Predictions of a model fitted to DFT (not simulated directly).

* Pm-3m ScPd3(100) on I41/a CaMoO4(001): ML-r2SCAN+rVV10 with HSE06 band edges (remark: this method failed a lab check) electron barrier 0.46 eV
* orthorhombic LaYO3(100) contacted by hexagonal NbN(10-10): ML-r2SCAN+rVV10 with HSE06 band edges (remark: this method failed a lab check) electron barrier 3.48 eV
* I41/amd YSi2(001) on Fm-3m HoN(100): ML-r2SCAN+rVV10 with HSE06 band edges (remark: this method failed a lab check; 4f levels left out) electron barrier -0.23 eV
* monoclinic BiVO4(11-1) contacted by tetragonal TaP(103): ML-r2SCAN+rVV10 with HSE06 band edges (remark: this method failed a lab check) electron barrier 0.70 eV
* γ-Sr2GeSe4(010) contacted by hexagonal NbSe2(0001): ML-r2SCAN+rVV10 with HSE06 band edges (remark: this method failed a lab check) electron barrier 2.35 eV
* P6/mmm CoSn(0001) on Cmc21 ZrGeTe4(010): ML-r2SCAN+rVV10 with HSE06 band edges (remark: this method failed a lab check) electron barrier 0.39 eV
* orthorhombic Y3TaO7(010) contacted by α2-Ti3Al(0001): ML-r2SCAN+rVV10 with HSE06 band edges (remark: this method failed a lab check) electron barrier 0.91 eV
* trigonal SiO2(01-11) contacted by tetragonal MnAl(001): ML-r2SCAN+rVV10 with HSE06 band edges (remark: this method failed a lab check) electron barrier 2.74 eV
* orthorhombic BeSiN2(010) contacted by L21 Co2FeAl(110): ML-r2SCAN+rVV10 with HSE06 band edges (remark: this method failed a lab check) electron barrier 3.52 eV
* rock-salt NdN(100) contacted by TiSi2(010) (Cmcm): ML-r2SCAN+rVV10 with HSE06 band edges (remark: this method failed a lab check; 4f levels left out) electron barrier -0.42 eV
* 4H-CdBr2(0001) [4H polytype] contacted by hexagonal Ta2AlC(0001), coincidence cell 2: ML-r2SCAN+rVV10 with HSE06 band edges (remark: this method failed a lab check) electron barrier 0.47 eV
* Pm-3m YPt3(110) on Fm-3m CsF(110): ML-r2SCAN+rVV10 with HSE06 band edges (remark: this method failed a lab check) electron barrier 1.47 eV